Neural-network predictions for real and hypothetical materials (not simulated directly)

Pt(110)/single-layer PtTe$_2$ | ML-r²SCAN+rVV10 | unrelaxed separation energy per unit area: 2.17 J/m²